Surrogate-model predictions

Q: What does ML-hybrid DFT (HSE06) give for Lu on Hf's site next to a vacancy of Hf in monoclinic HfO2 (P21/c) (remark: shallow levels aren't counted)?
A: The acceptor level (0/1−) above E$_{v}$ is 1.1 eV.

Q: What does ML-estimated hybrid DFT (HSE06) give for a Mg$_{Zr}$-V$_{Zr}$ pair in m-zirconia (remark: shallow levels aren't counted)?
A: The transition level (4−/6−) above E$_{v}$ is 2.62 eV.